Values estimated by a neural network for known or invented materials (not calculations).

Compound	Symmetry	System	Functional	Remark	Trap level E_t − E_v (−/0) [eV]
Ca2HfO4	Pbam, #55	Mn(Hf) defect	ML-r2SCAN with HSE06 band edges	further charges may be stable	2.6
Sr6CaHf(BO3)6	R-3, #148	Si(B) defect	ML-r2SCAN with HSE06 band edges	further charges may be stable	4.8
Ag2CdSiTeS3	Cm, #8	N(S) defect	ML-r2SCAN+rVV10 with HSE06 band edges	further charges may be stable	0.3
GaAl2As3	Cc, #9	Co(Al) defect	ML-hybrid DFT (HSE06)	further charges may be stable	0.2